Rough figures, taken from calculations and perturbed at random.

The approximate DFT-HSE06 binding energy Eb (> 0 is attractive) for neutral pair from neutral constituents for a complex of the fluorine interstitial and the carbon interstitial in diamond cubic Si (Fd-3m, #227) is 2.0 eV.
System: monoclinic Nb2Se3(10-1) on a cubic LaNi2(100) substrate; functional: approximate r2SCAN+rVV10; ideal work of separation (W_sep): about 1.40 J m⁻².
The entry for Li on Ga's site next to N on O's site in β-Ga2O3 (C2/m) records the approximate DFT-HSE06 transition level ε(0/-2) measured from the VBM as about 2.46 eV.
For the 2D heterostructure GaSe/Bi2Se3, the ΔEc (top layer relative to the bottom layer) at the approximate r2SCAN+rVV10 with HSE06 band edges level of theory is about 1.96 eV.
Within the approximate DFT-r2SCAN approximation, the unrelaxed W_sep for the Y3Tl/ZrO2 interface (remark: a learned potential made the glass) takes the value about 3.9 J m⁻².
Going by approximate r2SCAN (VASP, relaxed, k points: 4), the segregation energy E_seg from the bulk for B_Si at the a-Ti0.50(Si,Ge)0.50/Si0.5Ge0.5 contact (sample 6, plane 3, site 1, neighbours: 2 Ge, 2 Si) should be about -0.17 eV.
We report the approximate DFT-r2SCAN migration energy barrier Em parallel to the (0 0 1) plane for As_{i} diffusion in BN (P6_3/mmc, #194, hexagonal, 1- charge state) as 0.70 eV.
For P at film void site 3 (neighbors Ti ×2, Ge ×2, Si ×2) in a-Ti0.50(Si,Ge)0.50/Si0.5Ge0.5 contact stack sample #17, we find the approximate r2SCAN (VASP, unrelaxed, k points: 2) segregation energy E_seg from the bulk to be about -0.4 eV.
Within the approximate DFT-HSE06 approximation, the metastable transition level ε(+4/+3) measured down from the CBM for a complex of a vacant scandium site and nitrogen substituting for oxygen in cubic Sc2O3 (Ia-3, #206) takes the value about 4.25 eV.
In approximate DFT-HSE06, the migration barrier along [0 0 1] associated with Si_{i} diffusion in GeO2 (P4_2/mnm, #136, rutile, 2+ charge state) (remark: At the lowest form or the saddle a carrier is only weakly bound, and spreads over much of the supercell) is 1.7 eV.
System: a Σ = 3 (112) molybdenum grain boundary decorated with oxygen at both interstitial void 2 and the compressed substitutional site in a cell enlarged 2-fold; functional: approximate DFT-r2SCAN; segregation energy per point defect: -1.36 eV.
Note on cubic CeO2(110) on an orthorhombic LaGaO3(001) substrate: ΔEv (film relative to the substrate) with approximate r2SCAN+rVV10 with HSE06 band edges is about -0.06 eV.
Approximate r2SCAN+rVV10 with HSE06 band edges predicts the ΔEc (film relative to the substrate) for Pm-3m CsPbF3(100) on P42/mmc PtS(101) to be 0.86 eV.
The approximate DFT-r2SCAN functional places the binding energy Eb (> 0 is attractive) for (Cl_{Te}–Va_{Cd})⁻¹ from Cl_{Te}⁺¹ + Va_{Cd}⁻² for a complex of a vacant cadmium site and chlorine substituting for tellurium in zinc-blende CdTe at 1.1 eV.
In this work, the transition level ε(-5/-6) measured from the VBM for a complex of tungsten substituting for hafnium and magnesium substituting for hafnium in ordered Hf0.5Zr0.5O2 (Pc, #7, ordered alloy structure) (remark: some electrons of Mg_Hf–W_Hf(-5) may be the host's own; Mg_Hf–W_Hf(-5) may not be converged; some electrons of Mg_Hf–W_Hf(-6) may be the host's own; Mg_Hf–W_Hf(-6) may not be converged) at the approximate DFT-HSE06 level is 5.8 eV.
With exchange and correlation described by approximate DFT-r2SCAN, the energy of the lowest-lying structure found with net charge 0 and pair distance 4.52 Å, referenced to the closest pair for C on Si's site next to Sn on Si's site in diamond cubic Si (Fd-3m) is 0.23 eV.
Question: For indium substituted for aluminum or gallium at the interface between Al0.25Ga0.75N and the GaN(0001) substrate (2.85 × 10¹⁴ atoms per square centimeter), what is the energy to transfer the dopant from the GaN interior to the interface in approximate DFT-r2SCAN? Answer: about -0.11 eV.
